{"formula": "Im-3m Cs(111) on P63mc AlN(10-10)", "xc": "ML-r2SCAN+rVV10", "remark": "this method failed a lab check", "work of separation [J/m^2]": 0.60}
{"formula": "a-PSiBOx (P:Si:B = 43:33:24)", "xc": "ML-r2SCAN with HSE06's shift", "remark": "a learned potential made the glass; this method failed a lab check", "predicted Tauc gap energy ET [eV]": 7.66}
{"formula": "amorphous Sn51Si27Zn22 oxide", "xc": "ML-r2SCAN+rVV10", "remark": "a learned potential made the glass", "Young modulus [GPa]": 100}
{"formula": "GaVO4", "sg": "P-1", "case": "Ga vacancy", "xc": "ML-r2SCAN with HSE06 band edges", "remark": "further charges may be stable", "charge-state transition level (0/−1) referenced to the VBM [eV]": 1.62}
{"formula": "ErScS₃", "sg": "Pnma", "xc": "ML-HSE06+D3", "remark": "without LO-TO splitting", "highest optical phonon frequency at Γ [cm^-1]": 378}
{"formula": "ScN", "sg": "Fm3̄m", "case": "Zr_{Sc}", "xc": "ML-r2SCAN with HSE06 band edges", "remark": "further charges may be stable", "charge-state transition level (+1/0) referenced to the VBM [eV]": 0.88}
{"formula": "Na₅LuW₄O₁₆", "sg": "I4₁/a", "xc": "ML-r2SCANh", "ΔHf [eV atom⁻¹]": -2.51}
{"formula": "Tl₄TeSeO₄", "sg": "R3m", "xc": "ML-r²SCAN", "lattice contribution to the thermal conductivity at room temperature (directional average, single isotope per element, r2SCAN + BTE) [W/(m K)]": 0.44}